# ML estimates for known or invented materials (not simulated directly)

With ML-DFT (r2SCAN), we obtain for Hf₂ZrNb₃Co₆ (space group I4mm) an estimated band gap of 0.0 eV.